compound  space group  theory  hole mass [m_e]
AcNdSI3Cl  Pmc21  ML-r2SCAN+rVV10  1.25
KCuZrF$_{7}$  Cmcm, orthorhombic  ML-DFT (r2SCAN)  21.2
SrCu$_{2}$GeS$_{4}$  I$\bar{4}$2m, tetragonal  ML-DFT (r2SCAN)  0.78
RbSr$_{2}$Zn$_{2}$InAs$_{4}$  C2/m, monoclinic  ML-r2SCAN+rVV10  0.45
GeSe  Cmc2$_{1}$, orthorhombic  ML-r2SCAN+rVV10  0.53
CdNiPuO6  P42nm  ML-r2SCAN+U  4.1
YSc$_{3}$Fe$_{2}$O$_{8}$  P4/mnc, tetragonal  ML-DFT (r2SCAN)  14.6
LiFe(NO$_{3}$)(PO$_{4}$)  P$\bar{1}$, triclinic  ML-r2SCAN+U  10.6
Li$_{6}$Nb$_{5}$WOF$_{35}$  P1, triclinic  ML-r2SCAN+rVV10  45
AlNiO(PO$_{4}$)  C2/c, monoclinic  ML-DFT (r2SCAN)  4.0
Tl$_{2}$Sr$_{3}$F$_{8}$  C2/m, monoclinic  ML-r2SCAN+U  4.2
AlBO$_{3}$  P2$_{1}$/c, monoclinic  ML-DFT (r2SCAN)  4.2